Estimated by a model fitted to DFT

{"formula": "zinc-blende SiGe", "sg": "F-43m", "case": "B at a site normally held by Si with P occupying one Ge site as its nearest neighbour, an ordered alloy", "xc": "estimated HSE06", "neutral-state association energy [eV]": 1.4}
{"formula": "HfZrO4", "sg": "Pc", "case": "V_Hf vacancy beside Te on the O site, an ordered alloy", "xc": "surrogate HSE06", "binding energy (positive if they attract) (Te_O(0) + v_Hf(-4) → Te_O–v_Hf(-4)) [eV]": 1.95}
{"formula": "2H-WS2", "sg": "P63/mmc", "case": "Sn-on-W substitution and the Ta_W substitutional defect on neighbouring sites", "xc": "ML-estimated HSE06", "Fermi-level-dependent binding energy at the valence band's top [eV]": -0.11}
{"formula": "wurtzite GaN", "sg": "P63mc", "case": "Sn_Ga substitutional defect and an extra K atom between lattice sites side by side", "xc": "ML-predicted HSE06", "binding energy when E_F lies at mid-gap [eV]": -0.45}
{"formula": "α-quartz SiO2", "case": "Zn replacing a Si atom beside a C atom occupying a Si site", "xc": "ML-estimated HSE06", "energy gain upon C_Si(0) + Zn_Si(0) → C_Si–Zn_Si(0) [eV]": 1.32}
{"formula": "MgO", "sg": "Fm-3m", "case": "complex of C on the O site and a N atom occupying an O site", "xc": "estimated HSE06", "binding energy (Fermi level at the conduction band's bottom) [eV]": -0.55}
{"formula": "monoclinic ZrO2", "sg": "P21/c", "case": "complex of a single Cu interstitial and In on the Zr sublattice at nearest-neighbour separation", "xc": "ML-estimated HSE06", "binding energy of the 0 complex [eV]": 0.43}
{"formula": "alpha-Al2O3", "case": "substitutional C on the O site directly beside the Cu interstitial", "xc": "ML-estimated HSE06", "energy lowering upon pairing, C_O(0) + Cu_i(+1) → C_O–Cu_i(+1) [eV]": 1.6}